# Neural-network predictions for known or invented materials

Within ML-r2SCAN, a neutral Sc vacancy in NaScO2 (space group R-3m) (scandium-rich environment) is found to have a change of net moment of 1.60 μB.
A neutral Au vacancy in W2Au (space group I4/mcm) (Au-rich) was studied in ML-r2SCAN, where its change of net moment equals -0.01 μB.
A neutral Sr vacancy in Sr2CaN (space group Immm) (strontium-rich environment) was studied in ML-r2SCAN, where its change of net moment equals 0.02 μB.
A neutral Bi vacancy in Rh2Bi9 (space group P2_1/c) (bismuth-rich environment) was studied in ML-r2SCAN, where its change of net moment equals 0.00 μB.
A neutral Ag vacancy in Ag3Sc3HfS8 (space group C2/m) (silver-rich environment) was studied in ML-r2SCAN, where its change of net moment equals 0.27 μB.
A neutral C vacancy in C14Li13N5ONi (space group P-1) (carbon-rich environment) was studied in ML-r²SCAN+rVV10, where its change of net moment equals 0.03 μB.
A neutral Y vacancy in V3Y2 (space group I4/mmm) (yttrium-rich environment) was studied in ML-r2SCAN, where its change of net moment equals 0.48 μB.
A neutral Ge vacancy in Ag2BeGeS4 (space group Pmn21) (Ge-rich) was studied in ML-r2SCAN, where its change of net moment equals -0.01 μB.
A neutral Sr vacancy in Sr(CO3)2 (space group Pa-3) (Sr-rich) was studied in ML-r2SCAN, where its change of net moment equals 2.28 μB.
Within ML-r2SCAN, a neutral Bi vacancy in Bi3In2Te2 (space group R-3m) (bismuth-rich environment) is found to have a change of net moment of 0.00 μB.
A neutral Cd vacancy in Al2Zn23Cd7S33 (space group P-43m) (cadmium-rich environment) was studied in ML-r²SCAN+rVV10, where its change of net moment equals 0.00 μB.
Within ML-r2SCAN, a neutral Ir vacancy in Bi2IrO6 (space group Pc) (iridium-rich environment) is found to have a change of net moment of 1.04 μB.